Estimates, from a fitted model

ML-estimated atomic volume [Å³ per atom]
HoNbB4 is 10.39
LaPTe is 27.2
Ag6Te4W3S0.02O19.98 is 14.44
Fe2Ge15Br2B8O is 16.06
HoIr0.95Rh0.05Ge is 18.32
MnAs2Se4S2F12 is 18.57
TmSnCu2 is 17.74
KNi3SbF5 is 14.50
Ge3P5H is 20.8
CaHf4N6 is 12.47
LaCuP2 (P4/nmm) is 19.19
Ba2FeSeO6 is 13.75
LiZrNO is 11.17
CoBiS2Br is 22.3
HAuSe2O8 is 13.79
Cs2CdSb4Se8 is 31.5
Pr2Cd5Sn is 24.8
NaZn4(BO3)3 (P2/c) is 11.77
CrV4P is 12.81
Ba3Sb4Se9 is 30.3
Cd4AlInTe4Se3 is 30.3
ZnB4H32C4F2S20 is 13.57
FePd2.7Au0.3 is 14.42
Zn4Y6O13 is 13.85